{"formula": "CaCuSiTl2", "sg": "R-3m", "xc": "ML-r²SCAN", "plasma frequency ω_p [eV]": 4.58}
{"formula": "NaTaO3/LaxBi1−xScO3 (x = 0.5) heterostructure, pseudomorphic on SrHfO3(001)", "xc": "an ML model of a dielectric-dependent hybrid+SOC", "remark": "this method failed a lab check", "valence band step from the second layer to the first layer [eV]": -0.52}